Estimates, from a fitted model

Columns: ML-estimated thermal conductivity [W/(m K)]; ML-estimated θ_D [K]; ML-estimated volume per atom V₀ [Å³/atom]; ML-estimated Young's modulus [GPa]
ErOs4As12 (Im-3): 3.24 343 17.99 190
Ca₁.₀₀₈Mg₀.₈₈₅₆Sr₀.₀₉₈₄Fe₀.₀₀₅Mn₀.₀₀₃C₂O₆: 4.85 558 10.83 110
SnHg₇P₄Cl₆: 0.60 148 24.6 35
Ag₂GeO₃ (silver metagermanate): 1.15 231 14.25 49
SrGa₂GeSe₆: 0.70 220 25.8 52
RbDy(WO₄)₂: 2.58 305 13.61 100
NaAgS₂: 0.91 218 21.4 33
CrSnTe₃: 1.20 181 28.8 41
GdNb₂BiO₈: 1.52 363 13.20 130
Ga₂GeO₅: 6.3 524 11.76 180
EuMnGe₂: 2.36 275 20.4 100
K(CoO)₂: 4.68 312 14.73 74
CaInP: 7.8 288 25.2 74
AlV₅Se: 4.70 452 14.32 210
LiCd₂CsTe₂Se: 0.56 154 32.0 32
K₂Al₂As₃: 2.40 249 26.5 42